Surrogate-model predictions

Compound	Space group	System	Functional	Work function [eV]
ScMo2Al4	I4/mmm	(101) facet	ML-r²SCAN	4.45